Machine-learning estimates, not calculations

According to ML-estimated r²SCAN, tellurium-vacancy-assisted migration of tellurium-site carbon in Cd1 Te1 (net charge 0) has a migration barrier of 1.75 eV.
According to surrogate HSE, In on B's site next to interstitial Li in BN (F-43m) (remark: shallow levels aren't counted) has a (+1/-1) thermodynamic transition level above the valence band edge of 5.01 eV.